CaSc<sub>2</sub>Ni<sub>9</sub> (R-3m), (10-17) slab; ML-RPBE; Cl adsorption energy (RPBE): -2.16 eV
LiTbCu<sub>2</sub>P<sub>2</sub> (P-3m1); ML-DFT-r2SCAN; shear modulus G: 64 GPa
Sr<sub>2</sub>Zr<sub>4</sub>C<sub>3</sub>N<sub>3</sub> (Pm); ML-DFT-r2SCAN; ω<sub>p</sub>: 2.66 eV
Cu<sub>3</sub>Ga<sub>2</sub> (Ibam), (101) slab; ML-RPBE; C adsorption energy (RPBE): 3.64 eV
SeIrSn2 (I4/mmm); ML-DFT-r2SCAN; estimated energy band gap: 0.00 eV
YMoN<sub>3</sub> (Cmcm), T = 300 K; ML-DFT-r2SCAN; lattice thermal conductivity κ<sub>pure</sub> of isotopically pure material: 14.2 W/(m·K)
C<sub>7</sub>H<sub>7</sub>N<sub>5</sub> (P2<sub>1</sub>/c); ML-r²SCAN+rVV10; hole effective mass: 7.1 mₑ
SiO<sub>2</sub>(101) [P4<sub>1</sub>2<sub>1</sub>2]/orthorhombic BaZnOS(110), lattice match 2; ML-r²SCAN+rVV10 with HSE06 band edges; VBM of SiO<sub>2</sub> relative to BaZnOS: -3.34 eV
Ge<sub>2</sub>As<sub>2</sub>S<sub>7</sub> (P2<sub>1</sub>/c), substitutional F impurity at the Ge site (F<sub>Ge</sub>), in the growth limit that most favours this defect; ML-r²SCAN with HSE06 band edges (remark: further charges may be stable); defect formation energy with E<sub>F</sub> halfway between the VBM and CBM: 1.48 eV
orthorhombic Mo<sub>2</sub>C(010) contact on orthorhombic AlGaN<sub>2</sub>(010) [wurtzite (10-10)], lattice match 2; ML-r²SCAN+rVV10 with HSE06 band edges (remark: this method failed a lab check); Schottky barrier to the conduction band: 1.72 eV
Cs<sub>3</sub>Cd<sub>2</sub>Br<sub>3</sub>Cl<sub>4</sub> (Immm); ML-r²SCAN+rVV10; m<sub>e</sub>*: 0.41 mₑ
ScSn2 on GaN(10-10); ML-DFT-r2SCAN; interface energy: 0.08 J/m^2
a-Ag<sub>26</sub>Ga<sub>22</sub>Sb<sub>52</sub>; ML-r²SCAN with HSE06's shift (remark: a learned potential made the glass; this method failed a lab check); estimated Tauc gap energy E<sub>T</sub>: 0.41 eV
strontium metatantalate (P2<sub>1</sub>/c), Ta–Sr antisite pair, charge: 0; ML-DFT-r2SCAN; total energy change on exchanging the positions of two nearby atoms: 4.85 eV
amorphous Si0.6Ba0.4O1.6 on Ga2AsP; ML-r²SCAN with hybrid band edges (remark: a learned potential made the glass; this method failed a lab check); conduction band offset (Si<sub>0.6</sub>Ba<sub>0.4</sub>O<sub>1.6</sub> relative to Ga<sub>2</sub>AsP): 2.19 eV
Cr<sub>2</sub>Te<sub>2</sub>Se (R-3m); ML-HSE06+D3 (remark: without LO-TO splitting); highest optical phonon frequency at Γ: 265 cm^-1
La<sub>2</sub>SiO<sub>2</sub>N<sub>2</sub> (Pnma); ML-r²SCAN+U (remark: without LO-TO splitting); highest optical phonon frequency at Γ: 923 cm^-1
Ti(0001) on BP(110) (zinc blende structure); ML-r²SCAN+rVV10 with HSE06 band edges; Schottky barrier to the conduction band: 1.24 eV
La14Y7Pd2Se21S (Pmm2); ML-r²SCAN+rVV10; estimated energy band gap: 0.00 eV
CdSn2Cl6 (P6322); ML-r²SCAN+rVV10; ΔH<sub>f</sub>: -1.25 eV per atom
K<sub>4</sub>Sc<sub>3</sub>BiTe<sub>8</sub> (R-3m), neutral missing Te atom (V<sub>Te</sub>), Te-rich growth conditions; ML-r²SCAN+rVV10; formation energy: 2.90 eV
Cr<sub>2</sub>Se<sub>2</sub>S (P2<sub>1</sub>/m), (001) slab, from the bulk band edges; ML-DFT-r2SCAN; ionization potential (IP): 5.77 eV
Na<sub>2</sub>CaSi<sub>6</sub>Se<sub>8</sub> (P1); ML-DFT-r2SCAN; ΔH<sub>f</sub>: -0.71 eV per atom
In3NTe3 (Pmn21), (102) surface; ML-DFT-r2SCAN; ionization potential (IP): 5.44 eV
amorphous Si79Ir21 oxide; ML-r²SCAN+rVV10 (remark: a learned potential made the glass); E<sub>form</sub>: -2.69 eV per atom
largely disordered Ca3Ru on amorphous HfO2; ML-DFT-r2SCAN (remark: a learned potential made the glass; this method failed a lab check); effective work function (EWF): 3.31 eV
rhombohedral RbTbSe<sub>2</sub>(10-11)/tetragonal SeO<sub>2</sub>(100); ML-r²SCAN+rVV10 with HSE06 band edges (remark: 4f levels left out); VBM of RbTbSe<sub>2</sub> relative to SeO<sub>2</sub>: 2.91 eV
W3Cd on amorphous ZrO2; ML-DFT-r2SCAN (remark: a learned potential made the glass; this method failed a lab check); effective work function (EWF): 3.98 eV
La<sub>4</sub>Zn<sub>12</sub>FeTc (P1); ML-DFT-PBEsol; shear modulus G: 26.3 GPa
CdAl<sub>4</sub>Sb<sub>4</sub>S (R3m), (11-20) slab, from the bulk band edges; ML-DFT-HSE06; ionization potential (IP): 5.16 eV
C16H38I2N4O2 (P-1); ML-r²SCANh; static dielectric constant: 4.22
C24H40CrN2O4 (P1); ML-r²SCAN+rVV10; m<sub>e</sub>*: 22.2 mₑ